ML-r2SCAN meta-GGA predicts that the Ta<sub>3</sub>Ni/amorphous HfO<sub>2</sub> interface (remark: a learned potential made the glass; this method failed a lab check) has an effective work function of 3.78 eV.
ML-HSE06+SOC gives Zn<sub>0.1875</sub>Cd<sub>0.8125</sub>Se/In<sub>0.8125</sub>Ga<sub>0.1875</sub>As<sub>0.75</sub>P<sub>0.25</sub>, pseudomorphic on InP(001) (remark: this method failed a lab check) a ΔE<sub>c</sub> (In<sub>0.8125</sub>Ga<sub>0.1875</sub>As<sub>0.75</sub>P<sub>0.25</sub> relative to Zn<sub>0.1875</sub>Cd<sub>0.8125</sub>Se) of -0.09 eV.
ML-r2SCAN meta-GGA gives Ni<sub>8</sub>Co<sub>2</sub>ZrSr<sub>2</sub>Ba<sub>2</sub> in Amm2 a bulk modulus B<sub>0</sub> of 59 GPa.
ML-r2SCAN meta-GGA predicts that the IrSn/GaAs(110) metal-semiconductor junction has an interfacial energy of 0.77 J m-2.
ML-r2SCAN+rVV10 with HSE06 band edges predicts that the SrF<sub>2</sub>(111)/Fe(110) interface has a Schottky barrier to the conduction band of 3.06 eV.
ML-r2SCAN+rVV10 with HSE06 band edges predicts that the 1L-MoTe<sub>2</sub>/Sb(0001) interface (remark: this method failed a lab check) has a Schottky barrier to the conduction band of 0.35 eV.
ML-HSE06 hybrid DFT gives potassium at the barium position in HfBa<sub>3</sub>F<sub>10</sub> in Cmcm (remark: further charges may be stable) a trap level E<sub>t</sub> − E<sub>v</sub> (0/1-) of 1.25 eV.
ML-HSE06 hybrid DFT predicts that Al<sub>2</sub>BaSe<sub>4</sub> in Fd-3m has a static ε<sub>r</sub> of 11.9.
ML-DD-RSH-CAM predicts that a sulfur vacancy in K<sub>2</sub>PtS<sub>6</sub>H<sub>6</sub> in P-3 (remark: further charges may be stable) has a trap level E<sub>t</sub> − E<sub>v</sub> (1+/0) of 1.44 eV.
ML-r2SCAN meta-GGA predicts that a neutral La vacancy in LaSc5Zn6 in Immm (La-rich) has an E<sub>f</sub> of 1.91 eV.
ML-r2SCAN meta-GGA predicts that AuRbH<sub>4</sub> in C2/c has a static ε<sub>r</sub> of 5.61.
ML-r2SCAN+rVV10 with HSE06 band edges gives TaON(100) on LaLuO<sub>3</sub>(100) a ΔE<sub>v</sub> (TaON relative to LaLuO<sub>3</sub>) of 0.74 eV.
ML-r2SCAN meta-GGA predicts that Cd<sub>4</sub>Mg<sub>2</sub>Ba in I4/mmm has an estimated E<sub>g</sub> of 0.00 eV.
ML-r2SCAN meta-GGA gives the Nb<sub>2</sub>NSe<sub>2</sub>(01-12) surface in R-3m a surface energy σ of 0.56 J m-2.
ML-r2SCAN+U predicts that the Ni–Ca antisite pair in CaNiP₂O₇ in P2₁/c (charge: 0) has a ΔE for site exchange of a nearby atom pair of 1.46 eV.
ML-HSE06+SOC predicts that In<sub>0.25</sub>Ga<sub>0.75</sub>As/Al<sub>0.75</sub>Ga<sub>0.25</sub>As, pseudomorphic on AlAs<sub>0.75</sub>P<sub>0.25</sub>(001) (remark: this method failed a lab check) has a ΔE<sub>c</sub> (Al<sub>0.75</sub>Ga<sub>0.25</sub>As relative to In<sub>0.25</sub>Ga<sub>0.75</sub>As) of 0.40 eV.